Output of a DFT surrogate:

At the ML-DFT-r2SCAN level, hexagonal Sc4Rh7As6 (P-6m2) shows a permittivity at 633 nm (ε1) of 8.2.
At the ML-DFT-r2SCAN level, tetragonal YHf15N8 (P42/mmc) shows a permittivity at 633 nm (ε1) of 1.3.
At the ML-DFT-r2SCAN level, Rh5IrPt2 (I4/mmm) shows a permittivity at 633 nm (ε1) of -34.0.
According to ML-DFT-r2SCAN, tetragonal BaCa2LaNi (P4/mmm) has a permittivity at 633 nm (ε1) of -3.2.